Machine-learning estimates, not calculations

crystal; method; remark; work of separation [J m-2]
Ge(111) deposited on LiF(100); ML-r²SCAN+rVV10; -; 0.3
P63/mcm Zr5Si3(10-10) on Pm-3m TiIr3(100); ML-r²SCAN+rVV10; -; 5.86
Ti(0001)/TiAl-terminated Ti3AlN(111) (antiperovskite structure) stack; ML-r²SCAN+rVV10; this method has passed no lab check, and failed one on pairs that react; 4.35
Bi2Ru2O7(110) deposited on rhombohedral GeTe(11-20); ML-r²SCAN+rVV10; this method failed a lab check: work of separation; 0.93
Gd2BiO2(001) deposited on SrCN2(11-20); ML-r²SCAN+rVV10; this method failed a lab check: work of separation; 1.43
TaSb2(10-1) deposited on ε-GaSe(0001); ML-r²SCAN+rVV10; this method failed a lab check: work of separation; 0.25
Co2FeAl(100) deposited on PrOBr(001); ML-r²SCAN+rVV10; this method failed a lab check: work of separation; 0.84
Sn(110) deposited on BaTe3(101); ML-r²SCAN+rVV10; this method failed a lab check: work of separation; 0.57
Mg2Ge(110) deposited on HfSe3(101); ML-r²SCAN+rVV10; -; 1.23
SnO2(110) deposited on CuPN2(110); ML-r²SCAN+rVV10; -; 1.59
YZn(111) deposited on Sb2Te(0001); ML-r²SCAN+rVV10; -; 2.61
Cmcm NbB(010) on Pm-3m HoMg(100); ML-r²SCAN+rVV10; -; 3.16
KZnF3(110) deposited on CaSe(100); ML-r²SCAN+rVV10; -; 0.82
TaN(10-10) [P-6m2] deposited on Pb2ZrTiO6(110) [perovskite (100)]; ML-r²SCAN+rVV10; this method failed a lab check: work of separation; 1.87
SrNbO3(010) deposited on Cr(100); ML-r²SCAN+rVV10; -; 3.62
Sr2TiO4(110) deposited on Cu2ZnGeSe4(101); ML-r²SCAN+rVV10; -; 1.19